Surrogate-model predictions for real and hypothetical materials:

RbVN₂ (space group #122), N-site vacancy (v_N) by ML-r2SCAN with HSE06 band edges (remark: further charges may be stable) => acceptor level (0/-) above Ev 2.12 eV
CdGa₄Sb₄Se (space group #160), Mg atom occupying a Cd lattice site (Mg_Cd) by ML-DD-RSH-CAM (remark: further charges may be stable) => acceptor level (0/-) above Ev 1.15 eV
K2Ce2MgSe6 (space group C2/m), Ce on K's site by ML-r2SCAN+rVV10 with HSE06 band edges (remark: further charges may be stable) => acceptor level (0/-) above Ev 2.02 eV
Au2(SeO3)2(SeO4) (space group Cmc21), K on Au's site by ML-r2SCAN+rVV10 with HSE06 band edges (remark: further charges may be stable) => acceptor level (0/-) above Ev 1.37 eV
Ti₂Ni₂AlBi (space group #122), B atom occupying a Bi lattice site (B_Bi) by ML-DFT-HSE06 (remark: further charges may be stable) => acceptor level (0/-) above Ev 0.19 eV
tantala (space group #15), Mo atom occupying a Ta lattice site (Mo_Ta) by ML-DFT-HSE06 (remark: further charges may be stable) => acceptor level (0/-) above Ev 3.45 eV
CsRbTe₂O₂F₁₀ (space group #44), S atom occupying a F lattice site (S_F) by ML-r2SCAN with HSE06 band edges (remark: further charges may be stable) => acceptor level (0/-) above Ev 3.77 eV
Ba₉BiV₅O₂₄ (space group #8), Mo atom occupying a vanadium lattice site (Mo_V) by ML-DFT-HSE06 (remark: further charges may be stable) => acceptor level (0/-) above Ev 3.71 eV
Ba₆Sr₉Al₆In₄As₂₀ (space group #12), Sr-on-Al antisite defect (Sr_Al) by ML-DFT-HSE06 (remark: further charges may be stable) => acceptor level (0/-) above Ev 0.08 eV
YCuO2 (space group R-3m), P on O's site by ML-DFT-HSE06 (remark: further charges may be stable) => acceptor level (0/-) above Ev 1.73 eV
calcium oxalate (space group #53), F atom occupying an O lattice site (F_O) by ML-r2SCAN with HSE06 band edges (remark: further charges may be stable) => acceptor level (0/-) above Ev 4.71 eV
Mg₂NbN₃ (space group #37), Nb-site vacancy (V_Nb) by ML-DFT-HSE06 (remark: further charges may be stable) => acceptor level (0/-) above Ev 2.69 eV
Au₃SnP₇ (space group #11), Sn-site vacancy (V_Sn) by ML-r2SCAN with HSE06 band edges (remark: further charges may be stable) => acceptor level (0/-) above Ev 0.00 eV
LiNbO3 (space group R3c), interstitial H by ML-DD-RSH-CAM (remark: further charges may be stable) => acceptor level (0/-) above Ev 5.50 eV
CsTeOF₅ (space group #1), K atom occupying a Cs lattice site (K_Cs) by ML-DFT-HSE06 (remark: further charges may be stable) => acceptor level (0/-) above Ev 4.52 eV
CdZn₄Te₄Se (space group #44), Li atom occupying a Cd lattice site (Li_Cd) by ML-DD-RSH-CAM (remark: further charges may be stable) => acceptor level (0/-) above Ev 0.04 eV
AgRuO(PO₄) (space group #52), Ag-site vacancy (V_Ag) by ML-r2SCAN+rVV10 with HSE06 band edges (remark: further charges may be stable) => acceptor level (0/-) above Ev 0.63 eV
PtP2O6 (space group Pmna), I on O's site by ML-r2SCAN with HSE06 band edges (remark: further charges may be stable) => acceptor level (0/-) above Ev 2.51 eV
BaLaAuS3 (space group Cmcm), S vacancy by ML-DFT-HSE06 (remark: further charges may be stable) => acceptor level (0/-) above Ev 2.28 eV
silicon dioxide (space group #11), Si-on-O antisite defect (Si_O) by ML-DD-RSH-CAM (remark: further charges may be stable) => acceptor level (0/-) above Ev 7.45 eV
SnTeO₃ (space group #11), Te-site vacancy (V_Te) by ML-DFT-HSE06 (remark: further charges may be stable) => acceptor level (0/-) above Ev 0.84 eV
IrP₃O₉ (space group #2), Cl atom occupying an O lattice site (Cl_O) by ML-r2SCAN with HSE06 band edges (remark: further charges may be stable) => acceptor level (0/-) above Ev 2.38 eV
Ga4GeS4 (space group Pa-3), C on Ge's site by ML-r2SCAN+rVV10 with HSE06 band edges (remark: further charges may be stable) => acceptor level (0/-) above Ev 2.03 eV
aluminum monoselenide (space group #70), Zn atom occupying a Se lattice site (Zn_Se) by ML-DFT-HSE06 (remark: further charges may be stable) => acceptor level (0/-) above Ev 1.45 eV